Formula	Space group	Method	Electron effective mass [m_0]
Cd2ScMgLiSe3S2	P-3c1, trigonal	ML-r²SCAN+rVV10	0.9
Cs3MnF7 (cesium manganese fluoride)	P4/mbm, tetragonal	ML-r²SCAN	14